Surrogate-model predictions for real and hypothetical materials.

InSc3Zn2 in P4/mmm
functional: ML-DFT (r2SCAN)
rms band velocity at the Fermi level: 3.70 ×10⁵ m/s

Te3Y5 in P63/mcm
functional: ML-r²SCAN+rVV10
rms band velocity at the Fermi level: 3.49 ×10⁵ m/s

In2La6NS3 in C2/m
functional: ML-r²SCAN+rVV10
rms band velocity at the Fermi level: 3.22 ×10⁵ m/s

BiCu2Hf4Sb in P-6m2
functional: ML-DFT (r2SCAN)
rms band velocity at the Fermi level: 3.40 ×10⁵ m/s

BiPt4Ta3Y2 in P-4m2
functional: ML-DFT (r2SCAN)
rms band velocity at the Fermi level: 3.13 ×10⁵ m/s

Ir3La2Pd2Si4 in Fmmm
functional: ML-DFT (r2SCAN)
rms band velocity at the Fermi level: 3.47 ×10⁵ m/s

Y3Mg4Zr2 in C2/m
functional: ML-DFT (r2SCAN)
rms band velocity at the Fermi level: 2.49 ×10⁵ m/s

Ba3MoN3 in Cmcm
functional: ML-DFT (r2SCAN)
rms band velocity at the Fermi level: 2.27 ×10⁵ m/s

Ga9Pt2Sr in P6/mmm
functional: ML-DFT (r2SCAN)
rms band velocity at the Fermi level: 6.25 ×10⁵ m/s

Al3Ru4Ta in Im-3m
functional: ML-DFT (r2SCAN)
rms band velocity at the Fermi level: 5.07 ×10⁵ m/s

Al8Rh in I4/mmm
functional: ML-DFT (r2SCAN)
rms band velocity at the Fermi level: 8.6 ×10⁵ m/s

In2MnZn6 in C2/m
functional: ML-DFT (r2SCAN)
rms band velocity at the Fermi level: 6.90 ×10⁵ m/s

Ni2PtZr2 in P4/mbm
functional: ML-DFT (r2SCAN)
rms band velocity at the Fermi level: 3.75 ×10⁵ m/s

CaRh6Ge3As in Fmm2
functional: ML-DFT (r2SCAN)
rms band velocity at the Fermi level: 3.64 ×10⁵ m/s

Be2Si5Sr4Zn4 in C2/m
functional: ML-DFT (r2SCAN)
rms band velocity at the Fermi level: 4.69 ×10⁵ m/s

Co2CuTe in P4mm
functional: ML-r²SCAN+rVV10
rms band velocity at the Fermi level: 3.79 ×10⁵ m/s